These calculated values have been blurred a little, so none is exact

At the approximate r2SCAN level, P atom at an interstitial site carrying total charge +5 in InGaZnO4 (space group P2/m) (ordered crystalline) (remark: In r2SCAN a form with the displaced host atom further from the guest, or the host further rearranged, lies up to 0.3 eV below the lowest compact form) shows a diffusion barrier (along [0 1 0]) of 2.89 eV.
At the approximate r2SCAN level, interstitial Fe carrying total charge 0 in HfSiO4 (space group I41/amd) (zircon-type, unpaired electrons: 2) shows a migration barrier (along [0 0 1]) of 0.17 eV.